compound; space group; method; ε∞
NaAlAs2; No. 92; ML-r2SCANh; 8.1
RaNbO2N; No. 144; ML-r2SCANh; 5.59